Estimates for ideal, clean interfaces

surrogate r2SCAN+rVV10 predicts that a cubic PtIn2(111)/hexagonal Cd(0001) stack has a work of separation of 1.2 J/m².

surrogate r2SCAN+rVV10 gives a cubic Ni3Si(110)/cubic LaCd(110) stack a work of separation of 3.5 J/m².

surrogate r2SCAN+rVV10 predicts that Pm-3m HoTl(111) on Pm-3m NbRh3(111) has a work of separation of 3.5 J/m².

surrogate r2SCAN+rVV10 gives a cubic PrPt2(100)/cubic SrHg(110) stack a work of separation of 2 J/m².

surrogate r2SCAN+rVV10 gives a monoclinic Ni3Sn4(100)/cubic CoGa(110) stack a work of separation of 2.7 J/m².

surrogate r2SCAN+rVV10 gives a cubic LaRh2(111)/cubic MgPd(100) stack a work of separation of 2.7 J/m².

surrogate r2SCAN+rVV10 gives an orthorhombic Ir2Si(001)/cubic HfRu(111) stack a work of separation of 4.8 J/m².

surrogate r2SCAN+rVV10 predicts that a cubic HfB12(111)/cubic PbSe(111) stack (remark: this method failed a lab check: work of separation) has a work of separation of 0.7 J/m².

surrogate r2SCAN+rVV10 gives a monoclinic Cu2SiS3(010)/cubic ZnSe2(110) stack a work of separation of 0.6 J/m².

surrogate r2SCAN+rVV10 predicts that a tetragonal NbTe4(111)/cubic ScPt(111) stack has a work of separation of 2.2 J/m².

surrogate r2SCAN+rVV10 gives P63/mmc Cd(0001) on Fd-3m LaRu2(111) a work of separation of 2 J/m².

surrogate r2SCAN+rVV10 predicts that a cubic SnTe(100)/cubic CaO(100) stack has a work of separation of 0.4 J/m².

surrogate r2SCAN+rVV10 predicts that a cubic Rh2P(111)/cubic GaAs(111)A stack (remark: this method failed a lab check: work of separation) has a work of separation of 1.9 J/m².

surrogate r2SCAN+rVV10 predicts that a tetragonal FePt(101)/tetragonal NbTe4(110) stack has a work of separation of 1.4 J/m².

surrogate r2SCAN+rVV10 predicts that an orthorhombic Ca3AsN(100)/orthorhombic ZrGeTe4(010) stack has a work of separation of 0.7 J/m².

surrogate r2SCAN+rVV10 gives Fm-3m K2SiF6(111) on Fd-3m MgAl2O4(111) a work of separation of 1.3 J/m².